Estimates, from a fitted model

For each compound: ML-estimated atomic volume Ω [Å³]; ML-estimated formation energy [eV/atom]
monoclinic Te6In2O (C2/m): 29.4 -0.39
BiRuO4: 12.39 -1.2
CuS3: 19.23 -0.10
GeAsO3F: 14.94 -1.8
Cu4SnO4: 13.03 -1.0
C6H4Br5Nb2Te4: 22.1 -0.18
CeCoTe2ClO6: 16.29 -1.9
HoC2Fe3: 11.58 -0.26
P-62m K3Ta3Re2O13: 13.83 -2.5
Ba4FeB10H7O24: 10.93 -2.4
BaTiTeS6: 25.0 -1.1
H6S5N5I2: 16.69 0.15
tetragonal Nb2.55Ta0.45Si2 (P4/mbm): 15.71 -0.68
Cs2Ga2Bi2O7: 19.94 -1.8
AsIr5: 14.57 -0.04
monoclinic H8Cd2C8SO4 (P21/m): 11.29 -0.38
Cs2TaF6: 19.62 -3.3
K2SiTeO6: 13.64 -2.2
CaZrAl2Si3: 19.17 -0.52
Ba2BiAlTe4.99Se0.01: 35.6 -1.1
Re2Au: 15.54 0.13
Ta5NiH20NO22: 9.24 -1.7
monoclinic GePd2Se6 (C2/m): 23.2 -0.31
Ba2Cr2H2OBr10: 26.1 -1.6